Formula	Symmetry	System	Functional	Result
Ge<sub>2</sub>MnSe<sub>4</sub>	P2<sub>1</sub>	-	ML-r²SCAN	lead of parallel spins over the best other order -18 meV per magnetic atom
CaIn<sub>2</sub>PbO<sub>6</sub>	R3	(01-12)-oriented surface, from the bulk band edges	ML-r²SCAN	electron affinity 4.87 eV
Ba<sub>3</sub>Sr<sub>2</sub>CaTe<sub>6</sub>	C2/m	-	ML-r2SCAN+rVV10	Debye temperature of the mean phonon frequency 178 K
Sr<sub>4</sub>Ca<sub>2</sub>In<sub>3</sub>Ag<sub>3</sub>O<sub>12</sub>	C2/c	-	ML-HSE	electronic polarisability 42.0 Å³ per formula unit
Mg<sub>8</sub>PdGa<sub>2</sub>	C2/m	-	ML-r²SCAN	absorption of a small sphere in water (400 to 700 nm) 9.5 μm²/μm³
LaNiCuSi<sub>2</sub>	I-4m2	-	ML-r²SCAN	width of hyperbolic range 0.000 eV
Ag<sub>2</sub>Ca	Fd-3m	-	ML-r²SCAN	plasmonic quality −ε1/ε2 at 633 nm 2.62
LaAuSe2	Pm	-	ML-r2SCAN+rVV10	distance to the next valence band 0.454 eV
Rb<sub>2</sub>SeO	Cmcm	-	ML-r2SCAN+rVV10 shifted to the HSE06 gap	refractive index at long wavelengths 1.79
Cu<sub>2</sub>RhAu<sub>4</sub>Zn	P4/mmm	-	ML-r²SCAN	reflectance (633 nm) 64.2 %
YSbSe<sub>3</sub>	Pnma	-	ML-HSE	predicted least direct gap 1.67 eV
Mn2NiInN	P4/mmm	-	ML-r²SCAN	permittivity at 633 nm (ε2) 16.1